Values estimated by a neural network for materials that may not exist (not simulated directly).

[ML-HSE06 hybrid DFT] Zn2LaAsN4 in I-42m, #121, (101) slab, from the bulk band edges: ionization potential = 3.59 eV